# Learned estimates of DFT results for materials that may not exist (not first-principles results)

We ran ML-r²SCAN on Al2Cu5Ni15Pd6Pt8 (space group C2) and found that its plasma energy is 3.73 eV.